Surrogate-model predictions

We ran ML-estimated r2SCAN+rVV10 on Pm-3n Nb3Sn(100) on Pm-3m TbMg(110) and found that its ideal work of separation is 2.43 J m⁻².
When face-centered cubic Pt(111) on top of cubic GaAs(111)A is calculated with ML-estimated r2SCAN+rVV10 (remark: this method failed a lab check: work of separation), the ideal work of separation is 2.31 J m⁻².
We ran ML-estimated r2SCAN+rVV10 on tetragonal TiGa3(001) on top of hexagonal NbN(10-12) and found that its ideal work of separation is 3.41 J m⁻².
When tetragonal Sn(110) on top of hexagonal Zr(0001) is calculated with ML-estimated r2SCAN+rVV10, the ideal work of separation is 2.83 J m⁻².
We ran ML-estimated r2SCAN+rVV10 on Pm-3m ZrIr3(110) on Pa-3 CuS2(110) and found that its ideal work of separation is 3.85 J m⁻².
When Im-3m Na(100) on P-43m Cu3TaTe4(100) is calculated with ML-estimated r2SCAN+rVV10 (remark: this method failed a lab check: work of separation), the ideal work of separation is 0.98 J m⁻².
We ran ML-estimated r2SCAN+rVV10 on chalcopyrite AgAlTe2(101) on top of cubic PbTe(110) and found that its ideal work of separation is 0.45 J m⁻².
We ran ML-estimated r2SCAN+rVV10 on P-3m1 Cs2PtC2(10-10) on P63mc ZnO(11-20) and found that its ideal work of separation is 0.58 J m⁻².